ML estimates:

formula & space group & case & functional & remark & result \\
\hline
Pmmn Ag$_{3}$Sn (001) contact on Pmn2$_{1}$ AgCu$_{2}$PS$_{4}$ (010) & - & - & ML-r2SCAN+rVV10 with HSE06 band edges & this method failed a lab check & electron barrier 1.32 eV \\
O6 P1 Rb2 V1 & #139 & - & ML-r2SCAN & - & electronic permittivity by r2SCAN 3.05 \\
GeZrI6 & P-31c & - & ML-r2SCAN+rVV10 & - & formation energy -0.78 eV per atom \\
crystalline Ni$_{3}$W–a-HfO$_{2}$ interface & - & - & ML-r2SCAN & a learned potential made the glass & unrelaxed work of separation 2.40 J/m² \\
Br2 Cl2 H18 O2 Sr12 & #2 & - & ML-r2SCAN+rVV10 & - & mean electron effective mass 1.47 electron masses \\
non-crystalline S$_{0.38}$Sb$_{0.23}$As$_{0.21}$Ge$_{0.18}$ & - & - & ML-r2SCAN+D3 & a learned potential made the glass & formation energy -0.08 eV/atom \\
non-crystalline silicon titanium oxynitride (Ti/(Si+Ti) = 0.32, N/(N+O) = 0.4) & - & - & ML-HSE06 & a learned potential made the glass & predicted gap with tail states 2.94 eV \\
Bi2 Tc1 Y4(101) surface & #122 & - & ML-PBEsol & - & surface energy 0.98 J/m² \\
Al2 As6 Mg1 O34 Ti6 Y2 & #2 & - & ML-r2SCAN & - & static dielectric constant 21.3 \\
Li1 Sb1 Si3 Te5 & #8 & temperature: 300 & ML-r2SCAN & - & mean lattice thermal conductivity with one isotope of each element at 300 K by the Boltzmann equation in r2SCAN 0.82 W/(m K) \\
BaSm2PbO5 & P4/mbm & Ti on Ba's site & ML-r2SCAN with HSE06 band edges & further charges may be stable; 4f levels left out & transition level above valence band (+1/0) 2.78 eV \\
a-Al$_{0.8}$Hf$_{0.2}$O$_{1.5}$/4H-SiC interface & - & - & ML-r2SCAN with hybrid band edges & a learned potential made the glass; this method failed a lab check & electron barrier 1.08 eV \\
As2 Mg9 Se6 & #162 & neutral selenium monovacancy (V$_{\mathrm{Se}}$), at the Se-rich extreme & ML-r2SCAN & - & formation energy 4.44 eV \\
Rb3Ca2UTe6 & C2/m & - & ML-HSE06 & - & predicted band gap 1.57 eV \\
Au1 Ir1 S2 & #15 & - & ML-HSE06 & - & electronic permittivity 10.5 \\
SrCaY4S8 & R3m & - & ML-r2SCAN+rVV10 & - & hole mass 2.18 m_e \\